Surrogate-model predictions for real and hypothetical materials (not first-principles results)

We ran ML-HSE06 on a learned potential's paths on diffusion of interstitial O in GdScWO6 (space group Pna2_1) (ion charge: -2, path: the easiest) and found that its activation barrier for hopping is 0.8 eV. We ran ML-HSE06 on a learned potential's paths on diffusion of interstitial Mg in HgMg3Te4 (space group P-1) (ion charge: 2, path: the easiest) and found that its activation barrier for hopping is 0.7 eV. We ran ML-HSE06 on a learned potential's paths on diffusion of interstitial Ca in Ca2AlNbO6 (space group Fm-3m) (ion charge: 2, path: the easiest) and found that its activation barrier for hopping is 0.8 eV. We ran ML-r²SCAN+U on a learned potential's paths on Ni vacancy diffusion in NiAs2O4 (space group P4_2/mbc) (ion charge: 2, path: the easiest) and found that its activation barrier for hopping is 1.3 eV. We ran ML-HSE06 on a learned potential's paths on Ba migration by the vacancy mechanism in BaNi2S3 (space group Cmmm) (charge: 2, path: the easiest) and found that its activation barrier for hopping is 1.4 eV. We ran ML-r²SCAN on a learned potential's paths on Ca vacancy diffusion in Ca4GeS5 (space group I4) (ion charge: 2, path: the easiest) and found that its activation barrier for hopping is 1.3 eV. We ran ML-HSE06 on a learned potential's paths on Cr migration by the interstitial mechanism in Dy12Be4Cr4Se7S21 (space group P63) (charge: 1, path: the easiest) and found that its activation barrier for hopping is 1.2 eV. When diffusion of interstitial W in YCoW2O8 (space group P1) (ion charge: 2, path: the easiest) is calculated with ML-r²SCAN+U on a learned potential's paths, the activation barrier for hopping is 1.5 eV. When O vacancy diffusion in SrIrO3 (space group C2/c) (path: the easiest) is calculated with ML-r²SCAN on a learned potential's paths, the activation barrier for hopping is 1.9 eV. When diffusion of interstitial Pt in PtTe (space group P6_3/mmc) (path: the easiest) is calculated with ML-r²SCAN on a learned potential's paths, the activation barrier for hopping is 0.8 eV. When Li vacancy diffusion in LiTaSe3 (space group R3c) (ion charge: 1, path: the easiest) is calculated with ML-r²SCAN on a learned potential's paths, the activation barrier for hopping is 0.7 eV. When diffusion of interstitial La in La2SbSe (space group P4/mmm) (path: the easiest) is calculated with ML-r²SCAN+rVV10 on a learned potential's paths, the activation barrier for hopping is 0.5 eV. When Ag vacancy diffusion in AgBiS2 (space group I-42d) (ion charge: 1, path: the easiest) is calculated with ML-r²SCAN on a learned potential's paths, the activation barrier for hopping is 0.3 eV. When Ir vacancy diffusion in Nb13Sn3IrRu3 (space group Cmce) (path: the easiest) is calculated with ML-r²SCAN on a learned potential's paths, the activation barrier for hopping is 3.1 eV. We ran ML-HSE06 on a learned potential's paths on O vacancy diffusion in Lu2Si2O7 (space group Fd-3m) (ion charge: -2, path: the easiest) and found that its activation barrier for hopping is 0.8 eV. When vanadium vacancy diffusion in V6Cd5 (space group P6_3/mmc) (path: the easiest) is calculated with ML-r²SCAN on a learned potential's paths, the activation barrier for hopping is 1.0 eV.